Predictions of a model fitted to DFT for known or invented materials (not calculations):

We ran ML-r2SCAN meta-GGA on the (001) surface plane of HgCsSe2 in Pmmm and found that its workfunction is 2.87 eV.

We ran ML-r2SCAN meta-GGA on SnMo2Ti in Ama2 and found that its Drude plasma energy ħΩ_p is 2.04 eV.

When AgSbSe in Cm is calculated with ML-r²SCAN+rVV10, the predicted VBM–CBM gap is 0.00 eV.

When Zr3Lu3Li2O9F5 in R3m is calculated with ML-r²SCAN, quasi-harmonic to first order, the direction-averaged linear expansion coefficient α_L(300 K) computed with the r2SCAN functional is 10.3 ppm/K.

We ran ML-r²SCAN+rVV10 on the MoO3 (100) (molybdite structure)/Tl (0001) interface (remark: this method failed a lab check) and found that its work of interfacial separation per unit area is 0.71 J m⁻².

We ran ML-r²SCAN+rVV10 with HSE06 band edges on the cubic NaCl (110)/wurtzite-derived Zn2PN3 (100) interface and found that its barrier height for holes going from NaCl to Zn2PN3 is -2.27 eV.

When the (10-10) surface plane of Cu3CaO4 in P-62c is calculated with ML-r2SCAN meta-GGA, the ionization potential (IP) is 4.68 eV.

We ran ML-r2SCAN meta-GGA on Cu3PAu3S4 in Cmcm and found that its predicted VBM–CBM gap is 0.00 eV.